Values estimated by a neural network for real and hypothetical materials (not calculations)

- orthorhombic inverse perovskite Ca$_{3}$OSi (Pnma): ML-r²SCAN+rVV10 Debye temperature θ$_{D}$ from the average phonon frequency 423 K
- PaTa$_{3}$TiV$_{28}$W$_{2}$ (I$\bar{4}$m2): ML-r2SCAN λ at the reflectance dip 445 nm
- AuI$_{3}$Rb$_{4}$ (Cmmm), T = 300 K: ML-r²SCAN+rVV10 phonon thermal conductivity for a grain size of 100 nm 0.5 W/(m K)
- Mn$_{2}$P$_{4}$S$_{4}$Sr (P4$_{1}$2$_{1}$2): ML-r²SCAN+rVV10 E-modulus 69 GPa
- Ag$_{3}$Ba$_{2}$Ni (Pmm2): ML-r2SCAN stiffness matrix element C$_{66}$ 16 GPa
- B9H8BrNO2 (P-1): ML-r²SCAN+rVV10 shifted to the HSE06 gap direct absorption onset at α = 1 μm⁻¹ 5.1 eV
- Ag$_{2}$BaS$_{2}$Se$_{2}$Si (P$\bar{1}$): ML-r²SCAN shifted to the HSE06 gap η$_{max}$ of an ideal 0.5 μm thick solar cell (direct transitions only) 6 %
- Ir$_{2}$U (Imma): ML-r2SCAN P-wave velocity V$_{P}$ 4.1 km s⁻¹